BaFe2O4 (#88) | ML-r2SCANh | static permittivity 14.0
RbCd3V3O11 (#14) | ML-r2SCAN | static permittivity 10.9
RbLa5O5Te3 (#129) | ML-r2SCAN0 | static permittivity 15.8
Ca2OsIO6 (C2/m) | ML-r2SCAN and HSE06 | static permittivity 20.3